* Sr<sub>6</sub>Mg<sub>9</sub>SnSe<sub>2</sub>S<sub>15</sub> in I-42d: ML-HSE06 electronic permittivity 4.47
* MoSSe monolayer (S side down) on a Rh (111) electrode: ML-r²SCAN+rVV10 unrelaxed work of separation 1.65 J/m²
* MgZn2NiSn2 in Pnma: ML-r2SCAN plasma frequency 4.93 eV
* Ga<sub>2</sub>Te<sub>2</sub>S in Imm2: ML-HSE06 electronic permittivity 7.46
* P63/mmc Ti(10-10) on Fm-3m Cs2ZrCl6(100): ML-r²SCAN+rVV10 (remark: this method failed a lab check) work of separation 0.48 J/m²
* LiAlSi<sub>2</sub>Se<sub>6</sub> in Cc: ML-HSEsol (remark: without LO-TO splitting) highest zone-center phonon 510 cm⁻¹
* Pb<sub>2</sub>NbO<sub>2</sub>(SeO<sub>3</sub>)<sub>2</sub>Cl in P2<sub>1</sub>, N-on-O substitution: ML-r²SCAN with HSE06 band edges (remark: further charges may be stable) transition level above valence band (0/-1) 1.32 eV
* Ca<sub>3</sub>AsCl<sub>3</sub> in Pm-3m, Ge-on-As substitution: ML-r²SCAN+rVV10 with HSE06 band edges (remark: further charges may be stable) transition level above valence band (+1/0) 0.40 eV
* Ge(SeO<sub>3</sub>)<sub>2</sub> in P2<sub>1</sub>/c, antisite Se on the Ge sublattice, optimal growth conditions for forming the defect: ML-r²SCAN with HSE06 band edges (remark: further charges may be stable) formation energy with Fermi level in mid gap 0.95 eV
* ordered Hg<sub>0.125</sub>Zn<sub>0.875</sub>Se in Pnma, Hg_Zn + Zn_Hg antisite pair, charge: 0: ML-r2SCAN energy to exchange two nearby atoms 0.00 eV
* Ge in Cu at 550 K: ML-r2SCAN free energy of segregation to grain boundaries -0.39 eV
* LiCuAl<sub>2</sub>S<sub>4</sub> in I-4: ML-r²SCAN, quasi-harmonic to first order mean linear thermal expansion at 300 K by r2SCAN 8.8 10⁻⁶/K
* SrTiO3/BiScO3 on BiScO3(001): an ML model of a dielectric-dependent hybrid+SOC (remark: this method failed a lab check) hole barrier from the first layer into the second -0.42 eV
* SnO in Pnma: ML-r²SCAN+rVV10 static dielectric constant 15.7
* ZnCo<sub>2</sub>(AsO<sub>4</sub>)<sub>2</sub> in C2/c: ML-HSE06 estimated band gap 3.39 eV
* largely disordered Ca3Ir on amorphous Al2O3: ML-r2SCAN (remark: a learned potential made the glass) unrelaxed work of separation 3.13 J/m²
* film of Pd on amorphous Al<sub>2</sub>O<sub>3</sub>: ML-r2SCAN (remark: a learned potential made the glass; this method failed a lab check) effective work function 5.08 eV
* Cu<sub>2</sub>ZnHf<sub>2</sub>Ta<sub>2</sub>O<sub>12</sub> in Pnnn: ML-r²SCAN+U (remark: without LO-TO splitting) highest zone-center phonon 864 cm⁻¹
* amorphous Ni<sub>0.56</sub>Au<sub>0.3</sub>P<sub>0.14</sub>: ML-r2SCAN (remark: a learned potential made the glass; the modulus is about 15% above a fully relaxed glass's) Young's modulus 82 GPa
* ordered UTe0.5S0.5Pd in #160: ML-r²SCAN+rVV10 bulk modulus 91 GPa
* Sr(001) on Pb-ended PbTiO3(100) (tetragonal perovskite structure): ML-r²SCAN+rVV10 with HSE06 band edges electron barrier 0.41 eV
* Ag<sub>8</sub>Mg<sub>3</sub>Sc<sub>4</sub>WF<sub>28</sub> in P1: ML-HSEsol estimated band gap 1.42 eV
* P63/mmc Lu(0001) on Immm CsS(011): ML-r²SCAN+rVV10 with HSE06 band edges (remark: this method failed a lab check) electron barrier 1.23 eV
* B2NP in Pna21, interstitial H: an ML model of the study of a defect (r²SCAN, against HSE06's band edges) (remark: further charges may be stable) defect's formation energy in mid-gap, under the growth that favours it 3.55 eV